All results below come from a machine-learned surrogate that estimates what the named method would give; none is a calculation or measurement. Some random noise has been added.

In the case of As on the Si sublattice where TiCu meets Si(001) (remark: an idealized interface), the segregation energy (minimum dopant energy over interface sites minus its energy within the semiconductor) from ML-r²SCAN is -1.08 eV.
[ML-r²SCAN] The interface segregation energy (lowest-energy interface site minus semiconductor bulk site) for interstitial Ni at the plane of contact between Mo8P5 and Ge(001) (remark: an idealized interface) is -2.6 eV.
For the C interstitial sitting between the V5Si3 film and the SiGe(001) surface (remark: an idealized interface), we find the ML-r²SCAN interface segregation energy (lowest-energy interface site minus semiconductor bulk site) to be -3.2 eV.
If you need the bulk-to-interface segregation energy for Sc at an interstitial site at the interface between CoSi2 and Ge(111) (remark: an idealized interface), ML-r²SCAN gives -2.3 eV.
For reference, the ML-r²SCAN best-site segregation energy for P on the Si sublattice at the plane of contact between Nb3Ga2 (relaxed from COD 1523839) and Si(110) (remark: an idealized interface) is -1.3 eV.
For reference, the ML-r²SCAN dopant segregation energy (positive if the dopant prefers the semiconductor interior to every interface site) for one Ti atom in an interstitial position at the LaB6/Si(111) interface (remark: an idealized interface) is -1.4 eV.
Using ML-r²SCAN, we find that the dopant segregation energy (positive if the dopant prefers the semiconductor interior to every interface site) for P occupying one Ge site sitting between the Zr0.8Sc0.2O1.9 film and the Ge(001) surface (remark: an idealized interface; a learned potential made the glass) is -1.1 eV.
In this work, the segregation energy for Zr5Ge3 on SiGe(001) with an interstitial Cu atom at the interface (remark: an idealized interface) at the ML-r²SCAN level is about -2.0 eV.
Based on ML-r²SCAN, the dopant segregation energy (positive if the dopant prefers the semiconductor interior to every interface site) for the Ti_i defect in the interfacial region of W5Si3/Si(111) (remark: an idealized interface) is estimated at -2.5 eV.
ML-r²SCAN predicts the dopant segregation energy (best interface site relative to the semiconductor interior, negative if the interface is preferred) for an interface between YPd3 and Ge(001) containing substitutional Zn (remark: an idealized interface) to be about -0.40 eV.
